compound	method	minimum distance across the interface d_min [angstrom]
ScRh3(111)/AlTaO4(010) interface	ML-r2SCAN+rVV10	2.12
SrTe(100)/cubic HfO2(111) interface	ML-r2SCAN+rVV10	2.51